Surrogate-model predictions

With ML-r2SCAN+rVV10, we obtain for Rh (100) on a Nb₅Si₃ (100) substrate a work per unit area to separate the interface into two free surfaces of 5.3 J m⁻².

Calculations on Nb₃B₄ (101) on a Mg₂Sn (110) substrate with ML-r2SCAN+rVV10 (remark: this method failed a lab check: work of separation) yield a work per unit area to separate the interface into two free surfaces of 2.3 J m⁻².

With ML-r2SCAN+rVV10, we obtain for C2/m Al2O3(100) on Pm-3m RbGeI3(110) a work per unit area to separate the interface into two free surfaces of 0.2 J m⁻².

With ML-r2SCAN+rVV10, we obtain for Fm-3m LaBi(100) on I41md TaAs(103) a work per unit area to separate the interface into two free surfaces of 1.1 J m⁻².

With ML-r2SCAN+rVV10, we obtain for R-3m NaYS2(0001) on I41/amd HfSiO4(100) a work per unit area to separate the interface into two free surfaces of 0.5 J m⁻².

With ML-r2SCAN+rVV10, we obtain for Pm-3m VIr3(110) on Pm-3n V3Si(110) a work per unit area to separate the interface into two free surfaces of 7 J m⁻².

Calculations on the CuZn (110)/rutile-type IrO₂ (110) interface with ML-r2SCAN+rVV10 (remark: this method has passed no lab check, and failed one on pairs that react) yield a reversible work per unit area to separate the interface into two free surfaces of 2.5 J m⁻².

With ML-r2SCAN+rVV10, we obtain for SrSn (010) on a VTc (110) substrate a work per unit area to separate the interface into two free surfaces of 1.7 J m⁻².

With ML-r2SCAN+rVV10, we obtain for TiGe₂ (010) on a ZnTe (110) substrate (remark: this method failed a lab check: work of separation) a work per unit area to separate the interface into two free surfaces of 0.7 J m⁻².

With ML-r2SCAN+rVV10, we obtain for Pnma PtSi(100) on P21/c Pb2O3(10-2) (remark: this method failed a lab check: work of separation) a work per unit area to separate the interface into two free surfaces of 2.6 J m⁻².

With ML-r2SCAN+rVV10, we obtain for YH₂ (111) on a Ba₂TiO₄ (001) substrate (remark: this method failed a lab check: work of separation) a work per unit area to separate the interface into two free surfaces of 0.7 J m⁻².

Calculations on W₂C (010) on a ThIr₅ (112̄1) substrate with ML-r2SCAN+rVV10 yield a work per unit area to separate the interface into two free surfaces of 5.6 J m⁻².